Q: What does ML-r2SCAN give for the (112) surface of SnRb$_4$CsP$_3$ [P2$_1$/c]?
A: The ionization potential (IP) is 1.93 eV.

Q: What does ML-r2SCAN give for the (103) surface of Rh$_3$PdFe$_{15}$Ga$_5$ [Immm]?
A: The r²SCAN ΔE$_{ads}$(O) is -1.08 eV.

Q: What does ML-r2SCAN+rVV10 give for Ba6Sr3Ca3S13 [C2] (at 300 K)?
A: The isotopically pure lattice thermal conductivity is 2.39 W/m-K.

Q: What does ML-r2SCAN give for the (110) surface of RhCoV$_2$ [Fm$\bar{3}$m]?
A: The surface formation energy is 2.36 J/m².

Q: What does an ML model of a learned potential give for amorphous Mg-Si-Y-O-N (cation ratio Mg:Si:Y = 52:34:14, N/(N+O) = 0.12)?
A: The specific mass is 3.25 g cm⁻³.

Task: estimate the ML-r2SCAN result for a film of Ni$_2$In$_3$ on CdS(000$\bar{1}$).
Answer: γ$_{int}$ 0.59 J/m²

Q: What does ML-r2SCAN give for ZnZrMg$_2$ [P4mm]?
A: The bare plasma frequency ω$_{pl}$ is 4.39 eV.

Q: What does ML-r2SCAN+rVV10 give for F-43m ZnSe(110) on P21/m TiS3(001) (remark: this method failed a lab check)?
A: The work of separation W$_{sep}$ is 0.25 J/m².